formula & case & theory & remark & (0/+) donor level above the valence band [eV] \\
\hline
P-phase copper(I) tetrathiomolybdate & Ta_{Cu} & ML-HSE06 & further charges may be stable & 0.9 \\